# Neural-network predictions for real and hypothetical materials

a-NdNbO$_4$ in contact with GaN was studied in ML-r²SCAN with hybrid band edges (remark: a learned potential made the glass; this method failed a lab check; 4f levels left out), where its electron barrier equals 1.27 eV. Within ML-r²SCAN with hybrid band edges, amorphous Si0.9Mg0.1O1.9 on Si3Ge (remark: a learned potential made the glass; this method failed a lab check) is found to have an electron barrier of 3.23 eV. a-Lu$_{0.7}$Zr$_{0.3}$O$_{1.65}$ in contact with 4H-SiC was studied in ML-r²SCAN with hybrid band edges (remark: a learned potential made the glass; this method failed a lab check), where its electron barrier equals 0.30 eV. Within ML-r²SCAN with hybrid band edges, a-Si$_{0.9}$La$_{0.1}$O$_{1.95}$ in contact with ML MoS$_2$ (remark: a learned potential made the glass; this method failed a lab check) is found to have an electron barrier of 3.06 eV. a-Dy$_{0.9}$B$_{0.1}$O$_{1.5}$ in contact with ML WSe$_2$ was studied in ML-r²SCAN with hybrid band edges (remark: a learned potential made the glass; this method failed a lab check; 4f levels left out), where its electron barrier equals 2.65 eV. Within ML-r²SCAN with hybrid band edges, amorphous Ti0.9Al0.1O1.95 on monolayer MoTe2 (remark: a learned potential made the glass; this method failed a lab check) is found to have an electron barrier of -0.09 eV. a-Mg$_{0.7}$B$_{0.3}$O$_{1.15}$ in contact with SiGe was studied in ML-r²SCAN with hybrid band edges (remark: a learned potential made the glass; this method failed a lab check), where its electron barrier equals 2.46 eV. a-NbO$_{1.82}$N$_{0.45}$ in contact with ML MoSe$_2$ was studied in ML-r²SCAN with hybrid band edges (remark: a learned potential made the glass; this method failed a lab check), where its electron barrier equals -0.28 eV. a-La$_{0.8}$Sn$_{0.2}$O$_{1.37}$N$_{0.15}$ in contact with 4H-SiC was studied in ML-r²SCAN with hybrid band edges (remark: a learned potential made the glass; this method failed a lab check), where its electron barrier equals -0.21 eV. Within ML-r²SCAN with hybrid band edges, amorphous Nd0.5Zr0.5O1.5N0.17 on GaN (remark: a learned potential made the glass; this method failed a lab check; 4f levels left out) is found to have an electron barrier of 1.40 eV. a-V$_{0.6}$Ta$_{0.4}$O$_{2.5}$ in contact with GaN was studied in ML-r²SCAN with hybrid band edges (remark: a learned potential made the glass; this method failed a lab check), where its electron barrier equals 0.72 eV. amorphous Ge0.9Hf0.1O1.1 on monolayer WSe2 was studied in ML-r²SCAN with hybrid band edges (remark: a learned potential made the glass; this method failed a lab check), where its electron barrier equals 0.60 eV. amorphous P0.6La0.4O1.8N0.2 on Si was studied in ML-r²SCAN with hybrid band edges (remark: a learned potential made the glass; this method failed a lab check), where its electron barrier equals 3.15 eV. Within ML-r²SCAN with hybrid band edges, a-LaYO$_3$ in contact with Si (remark: a learned potential made the glass; this method failed a lab check) is found to have an electron barrier of 1.73 eV. a-Ti$_{0.9}$In$_{0.1}$O$_{1.95}$ in contact with ML MoS$_2$ was studied in ML-r²SCAN with hybrid band edges (remark: a learned potential made the glass; this method failed a lab check), where its electron barrier equals 0.47 eV. Within ML-r²SCAN with hybrid band edges, a-Ti$_{0.8}$Sn$_{0.2}$O$_2$ in contact with 4H-SiC (remark: a learned potential made the glass; this method failed a lab check) is found to have an electron barrier of -0.35 eV. Within ML-r²SCAN with hybrid band edges, a-Zn$_{0.6}$Lu$_{0.4}$O$_{0.87}$N$_{0.22}$ in contact with Si (remark: a learned potential made the glass; this method failed a lab check) is found to have an electron barrier of 0.11 eV. Within ML-r²SCAN with hybrid band edges, a-Ta$_{0.7}$Mg$_{0.3}$O$_{2.05}$ in contact with 4H-SiC (remark: a learned potential made the glass; this method failed a lab check) is found to have an electron barrier of 0.47 eV. Within ML-r²SCAN with hybrid band edges, a-NbLaO$_4$ in contact with 4H-SiC (remark: a learned potential made the glass; this method failed a lab check) is found to have an electron barrier of -0.07 eV. Within ML-r²SCAN with hybrid band edges, a-Tb$_{0.8}$B$_{0.2}$O$_{1.5}$ in contact with GaN (remark: a learned potential made the glass; this method failed a lab check; 4f levels left out) is found to have an electron barrier of 1.80 eV. Within ML-r²SCAN with hybrid band edges, a-B$_{0.9}$Al$_{0.1}$Te$_{1.5}$ in contact with GaN (remark: a learned potential made the glass; this method failed a lab check) is found to have an electron barrier of 1.37 eV. a-Al$_{0.8}$Y$_{0.2}$O$_{1.29}$N$_{0.14}$ in contact with InP was studied in ML-r²SCAN with hybrid band edges (remark: a learned potential made the glass; this method failed a lab check), where its electron barrier equals 2.67 eV. Within ML-r²SCAN with hybrid band edges, a-Nb$_{0.9}$Mg$_{0.1}$Se$_{1.43}$N$_{0.61}$ in contact with GaN (remark: a learned potential made the glass; this method failed a lab check) is found to have an electron barrier of 0.58 eV. amorphous MgZnO2 on Si3Ge was studied in ML-r²SCAN with hybrid band edges (remark: a learned potential made the glass; this method failed a lab check), where its electron barrier equals 0.25 eV.